Estimates for ideal, clean interfaces

[surrogate r²SCAN+rVV10] PdCu3 (111)/KCl (100) interface (remark: this method failed a lab check: work of separation): W_sep = 0.45 J m⁻²
[surrogate r²SCAN+rVV10] SrHg (100)/K2O (111) interface (remark: this method failed a lab check: work of separation): W_sep = 0.51 J m⁻²
[surrogate r²SCAN+rVV10] Pm-3m LiTl(110) on Pnma SrZrO3(010) (remark: this method failed a lab check: work of separation): W_sep = 1.04 J m⁻²
[surrogate r²SCAN+rVV10] tetragonal MoO2 (100)/V3B2 (201) interface: W_sep = 3.15 J m⁻²
[surrogate r²SCAN+rVV10] Ti2N (110)/LaSb (100) interface: W_sep = 1.87 J m⁻²
[surrogate r²SCAN+rVV10] O-ended PtCoO2 (0001) covered by Bi (0001) (remark: this method has passed no lab check, and failed one on pairs that react): W_sep = 1.51 J m⁻²
[surrogate r²SCAN+rVV10] Sr2Nb5O9 (001)/TiC (100) interface: W_sep = 2.71 J m⁻²
[surrogate r²SCAN+rVV10] Im-3m W(110) on Pa-3 RuS2(100) (remark: this method failed a lab check: work of separation): W_sep = 3.24 J m⁻²